Task: estimate the ML-DFT-r2SCAN result for the (0001) facet of BaFeRuO6 (No. 149).
Answer: γ_surf 0.71 J m-2

Task: estimate the ML-DFT-r2SCAN result for the (001) facet of AcInBiSb (No. 11).
Answer: γ_surf 0.59 J m-2